Zr at infinite dilution in cubic Ag (silver) [Fm-3m] was studied in ML-r2SCAN, where its enthalpy of solution from the pure element equals 0.39 eV.
Within ML-r2SCAN, a dilute Pt solute in Cu [Fm-3m] is found to have an enthalpy of solution from the pure element of -0.59 eV.
Within ML-r2SCAN, W at infinite dilution in body-centered tetragonal indium is found to have an enthalpy of solution from the pure element of 3.10 eV.
Within ML-r2SCAN+rVV10 with HSE06 band edges, a CuAl₂(211)/AlGaN₂(010) [wurtzite (10-10)] stack, coincidence cell 3 (remark: this method failed a lab check) is found to have an n-type SBH of 1.87 eV.